{"formula": "Mg14HgCuO16", "sg": "P4/mmm", "xc": "ML-HSE06", "predicted band gap [eV]": 2.30}
{"formula": "RuTe2", "sg": "Pa-3", "case": "Nb on Te's site, in the growth that favours it most", "xc": "ML-r2SCAN with HSE06 band edges", "remark": "further charges may be stable", "formation energy with Fermi level in mid gap [eV]": 2.78}
{"formula": "AgFrF4(001) surface", "sg": "I4/mcm", "case": "from the bulk band edges", "xc": "ML-HSE06", "ionization energy [eV]": 8.62}
{"formula": "non-crystalline Sn-P-Hf-O (cation ratio Sn:P:Hf = 69:16:15)", "xc": "ML-r2SCAN+rVV10", "remark": "a learned potential made the glass", "formation energy [eV/atom]": -2.12}
{"formula": "ZnVO2(PO4)", "sg": "P21/c", "case": "(100) surface, from the bulk band edges", "xc": "ML-r2SCAN", "ionization energy [eV]": 8.65}
{"formula": "Bi3O2S3", "sg": "I4/mmm", "case": "N_i defect", "xc": "an ML model of the study of a defect (r2SCAN+rVV10, against HSE06's band edges)", "remark": "further charges may be stable", "defect's formation energy in mid-gap, under the growth that favours it [eV]": 3.50}
{"formula": "CrCsGeTe3", "sg": "P21/m", "xc": "ML-r2SCAN+rVV10", "hole mass [m_e]": 0.76}
{"formula": "W3Be–amorphous ZrO2 interface, interfacial oxygen 2 nm⁻²", "xc": "ML-r2SCAN", "remark": "a learned potential made the glass; this method failed a lab check", "effective work function [eV]": 4.07}